Machine-learning estimates, not calculations

crystal  symmetry  system  functional  result
monoclinic ZrO2  -  Be_Zr-Ni_i complex  surrogate HSE06  binding energy in the neutral charge state 5.01 eV
wurtzite AlN  -  C on N's site next to interstitial Na  ML-HSE06  binding energy for C_N(-1) + Na_i(+1) → C_N–Na_i(0) 0.91 eV
silicon  -  complex of a P atom occupying a Si site and a Co_i interstitial  estimated HSE06  binding energy (positive if they attract) (P_Si(+1) + Co_i(+1) → P_Si–Co_i(+2)) -0.53 eV
Ge-I  -  complex of Bi substituting for Ge and an extra, interstitial N atom  ML-predicted HSE06  complex binding energy, Bi_Ge(+1) + N_i(-1) → Bi_Ge–N_i(0) 0.75 eV
wurtzite ZnO  -  first-neighbour pair formed by an extra Cr atom between lattice sites and the F-on-O substitution  ML-estimated HSE06  binding energy when E_F lies at the conduction band's bottom 0.1 eV
β-Si3N4  -  empty N lattice site and Sn at a site normally held by Si on neighbouring sites  ML-estimated HSE06  binding energy when E_F lies at the valence band's top 0.86 eV
HfSiO4  I41/amd  nearest-neighbour pair of one B atom in place of a host Hf atom and Ga on the Hf sublattice  ML-predicted HSE06  binding energy (positive if they attract) (B_Hf(+1) + Ga_Hf(0) → B_Hf–Ga_Hf(+1)) 1.04 eV
2H-WS2  -  Nb_W-Nb_W complex  ML-estimated HSE06  Fermi-level-dependent binding energy at the conduction band's bottom -0.63 eV